# Machine-learning estimates for known or invented materials (not simulated directly)

ML-DFT-r2SCAN predicts that CuNdGe (No. 194) has a wavelength (dip in reflectance) of 500 nm. ML-r2SCAN+rVV10 gives AuTlBr3 (No. 36) a wavelength (dip in reflectance) of 493 nm. ML-r2SCAN+rVV10 gives La2GdBi3 (I4/mmm) a wavelength (dip in reflectance) of 584 nm. ML-DFT-r2SCAN predicts that RhAcGe2 (No. 25) has a wavelength (dip in reflectance) of 534 nm.